## C₂₄H₄₀N₂O₁₂ (space group P-1)
ML-r2SCAN+rVV10 results
shear modulus: 7.1 GPa